Learned estimates of DFT results (not first-principles results).

Ti4NiAu (space group P4/mmm), (111) surface
functional: ML-RPBE
adsorption energy of N by RPBE: -2.79 eV

Mn3Fe3Si5Ge10 (space group C2/m), (131) surface
functional: ML-RPBE
adsorption energy of H by RPBE: -0.23 eV

SrRuB (space group P4/nmm), (001) surface
functional: ML-r²SCAN
adsorption energy of H by r2SCAN: -0.66 eV

rhombohedral Bi2Ge3Se6 (space group R-3m), (02-21) slab
functional: an ML model of the study of adsorption in HSE06 (starting from r2SCAN+rVV10's structures)
adsorption energy of CO by HSE06: -0.08 eV

orthorhombic ThTcSH2 (space group Cmcm), (112) slab
functional: ML-RPBE
adsorption energy of NH by RPBE: -0.46 eV

SrCo2Ge2 (space group I4/mmm), (118) surface
functional: ML-RPBE
adsorption energy of H by RPBE: -0.17 eV

rhombohedral Ba3In2W2N5 (space group R3m), (11-20) slab
functional: an ML model of the study of adsorption in HSE06 (starting from r2SCAN's structures)
adsorption energy of O by HSE06: -1.24 eV

tetragonal Cs4Ti3Mn4Sb2Pb6 (space group P-4m2), (112) slab
functional: ML-RPBE
adsorption energy of H by RPBE: -0.40 eV

cubic PdAsSe (space group P213), (100) slab
functional: ML-r²SCAN
adsorption energy of CH3 by r2SCAN: 0.58 eV

tetragonal Sc2TaAu5B2 (space group P4/mbm), (311) slab
functional: ML-RPBE
adsorption energy of O by RPBE: -1.92 eV

monoclinic LaIn12Ni9Po (space group C2/m), (10-1) slab
functional: ML-RPBE
adsorption energy of H by RPBE: -0.24 eV

Nb5GeB2 (space group I4/mcm), (001) surface
functional: ML-RPBE
adsorption energy of O by RPBE: -2.71 eV

rhombohedral Zr3Mo2 (space group R-3m), (10-17) slab
functional: ML-RPBE
adsorption energy of Cl by RPBE: -2.49 eV

monoclinic Pr2HfNp6S15 (space group P21), (100) slab
functional: ML-RPBE
adsorption energy of N by RPBE: 0.78 eV

Ca3Ta3Nb2RuRh2 (space group P-3m1), (0001) surface
functional: ML-RPBE
adsorption energy of N by RPBE: -0.51 eV

trigonal Re3B4 (space group P-3m1), (0001) slab
functional: ML-r²SCAN
adsorption energy of S by r2SCAN: -2.44 eV